Rough figures, taken from calculations and perturbed at random.

The band offset VBM(ZrSSe) − VBM(ZrS2) obtained with approximate r2SCAN+rVV10 with HSE06 band edges for the ZrS2/ZrSSe vdW heterojunction (remark: this method failed a lab check: barrier for holes) is about 1.2 eV.
Result for the SnS2/BiTeBr vdW heterojunction (remark: this method failed a lab check: barrier for holes), approximate r2SCAN+rVV10 with HSE06 band edges level, band offset VBM(BiTeBr) − VBM(SnS2): about 0.55 eV.
The band offset VBM(PdSe2) − VBM(GaSe) that approximate r2SCAN+rVV10 with HSE06 band edges assigns to the GaSe/PdSe2 vdW heterojunction (remark: this method failed a lab check: barrier for holes) is about 0.4 eV.
If approximate r2SCAN+rVV10 with HSE06 band edges is used for the MoSeTe/BiI3 vdW heterojunction (remark: this method failed a lab check: barrier for holes), the resulting band offset VBM(BiI3) − VBM(MoSeTe) is -1.87 eV.
Approximate r2SCAN+rVV10 with HSE06 band edges | the MoTe2/PtSeTe vdW heterojunction (remark: this method failed a lab check: barrier for holes) | band offset VBM(PtSeTe) − VBM(MoTe2) | 0.37 eV
Q: What is the approximate r2SCAN+rVV10 with HSE06 band edges band offset VBM(MoSi2N4) − VBM(phosphorene) for phosphorene on MoSi2N4 (remark: this method failed a lab check: barrier for holes)? A: -0.34 eV.
For the Mo0.25W0.75S2/In2Se3-oct vdW heterojunction (remark: this method failed a lab check: barrier for holes), the band offset VBM(In2Se3-oct) − VBM(Mo0.25W0.75S2) at the approximate r2SCAN+rVV10 with HSE06 band edges level of theory is about -0.7 eV.
According to approximate r2SCAN+rVV10 with HSE06 band edges, the band offset VBM(WSi2N4) − VBM(CdBr2) for the CdBr2/WSi2N4 vdW heterojunction (remark: this method failed a lab check: barrier for holes) equals 2.60 eV.
The band offset VBM(SnS) − VBM(LaOBr) for the LaOBr/SnS vdW heterojunction (remark: this method failed a lab check: barrier for holes), according to approximate r2SCAN+rVV10 with HSE06 band edges, is about 3.1 eV.
